Rough figures, taken from calculations and perturbed at random

## zinc-blende GaAs, complex of a vacant gallium site and an extra, interstitial hydrogen atom
approximate HSE06 results
remark: v_Ga–H_i can rearrange into a lower defect; v_Ga can rearrange into a lower defect
binding energy of the 0 complex: 1.68 eV

## CuAu-I ordered InGaAs2 (P-4m2), substitutional S on the As site with Te at a site normally held by As as its nearest neighbour, an ordered alloy
approximate HSE06 results
binding energy (positive if they attract) (between neutral defects): -0.64 eV